Estimates for ideal, clean interfaces

I4/mcm Zr2Si(101) on Cmcm SrSn(111) | ML-r2SCAN+rVV10 | work of separation: 1.63 J/m²
sodium iodide (100) on strontium telluride (100) | ML-r2SCAN+rVV10 | work of separation: 0.57 J/m²